Rough figures, taken from calculations and perturbed at random

compound  symmetry  system  method  remark  result
hafnon (HfSiO4)  -  Si vacancy (V_Si)  approximate hybrid DFT (HSE06)  v_Si(-4) may not be converged; v_Si can rearrange into a lower defect  (-/4-) defect level above the top of the valence band 2.89 eV
α-quartz SiO2  -  As–Mg defect pair (As_Si–Mg_Si)  approximate hybrid DFT (HSE06)  As_Si–Mg_Si(-3) has rearranged away from the named sites; the host may rearrange around As_Si–Mg_Si(-3); As_Si–Mg_Si(-3) may not be converged  (-/3-) defect level above the top of the valence band 6.39 eV
monoclinic ZrO2  -  F–La defect pair (F_O–La_Zr)  approximate hybrid DFT (HSE06)  -  (+/0) defect level above the top of the valence band 0.81 eV
Si  -  Co interstitial (Co_i)  approximate hybrid DFT (HSE06)  -  (+/0) defect level above the top of the valence band 1.39 eV
baddeleyite-type HfO2  -  N–Ta defect pair (N_O–Ta_Hf)  approximate hybrid DFT (HSE06)  N_O–Ta_Hf(+6) has rearranged away from the named sites; N_O–Ta_Hf(+6) may not be converged; the host may rearrange around N_O–Ta_Hf(+5)  (6+/5+) defect level above the top of the valence band 0.04 eV
4H-SiC  -  C–O defect pair (C_i–O_i)  approximate hybrid DFT (HSE06)  -  (-/2-) defect level above the top of the valence band 2.87 eV
ordered Hf0.5Zr0.5O2  Pc, No. 7  Al–Mg defect pair (Al_Hf–Mg_Hf), an ordered alloy  approximate hybrid DFT (HSE06)  the host may rearrange around Al_Hf–Mg_Hf(+1); a lower state of Al_Hf–Mg_Hf(+1) may be missing; the host may rearrange around Al_Hf–Mg_Hf(0)  (+/0) defect level above the top of the valence band 0.87 eV
rhombohedral AlLaO3  R-3c, No. 167  La vacancy (V_La)  approximate hybrid DFT (HSE06)  -  (2-/3-) defect level above the top of the valence band 0.8 eV
2H-WS2  P63/mmc, No. 194  O–Re defect pair (O_S–Re_W)  approximate hybrid DFT (HSE06)  -  (+/0) defect level above the top of the valence band 0.48 eV
α-Al2O3  -  C–H defect pair (C_Al–H_i)  approximate hybrid DFT (HSE06)  C_Al–H_i(+2) may not be converged  (2+/0) defect level above the top of the valence band 3.43 eV
AlN (aluminum nitride)  -  C–Y defect pair (C_N–Y_Al)  approximate hybrid DFT (HSE06)  -  (0/-) defect level above the top of the valence band 2.71 eV
h-BN  P63/mmc, No. 194  C–Mg defect pair (C_B–Mg_B)  approximate hybrid DFT (HSE06)  C_B–Mg_B(-2) has rearranged away from the named sites  (0/2-) defect level above the top of the valence band 4.02 eV